ML estimates (not simulated directly)

ML-r²SCAN run on HgSi32C32 (P-3m1) finished: shear modulus μ = 178 GPa
ML-r²SCAN run on PtBe on amorphous HfO2 (remark: a learned potential made the glass; this method failed a lab check) finished: EWF = 4.13 eV
ML-r2SCAN+rVV10 run on Ba2PdF6(100) [Cmce] covered by Pt(110) [Fm-3m] (remark: this method failed a lab check) finished: work of separation W_sep = 0.86 J/m^2
ML-r2SCAN+rVV10 run on amorphous Al75Ge25 oxynitride with 12% N (remark: a learned potential made the glass) finished: ρ = 3.65 g/cc
an ML model of a dielectric-dependent hybrid with spin–orbit coupling run on β-Ga1.25Al0.75O3/β-Ga0.75Al1.25O3 heterostructure, coherently strained to (001)-oriented β-Ga2O3 (remark: this method failed a lab check) finished: conduction-band offset (β-Al1.25Ga0.75O3 minus β-Al0.75Ga1.25O3) = 0.46 eV
ML-r2SCAN+rVV10 run on BaAgSb (#194) (remark: without LO-TO splitting) finished: highest-frequency Γ mode without LO–TO splitting = 143 cm⁻¹
ML-r²SCAN run on Y2GaAl3 (P63/mmc) finished: bulk modulus B0 = 83 GPa
ML-r²SCAN run on SeTi2O6 (#12), at 300 K finished: κ_lat without phonon-isotope scattering = 3.6 W m-1 K-1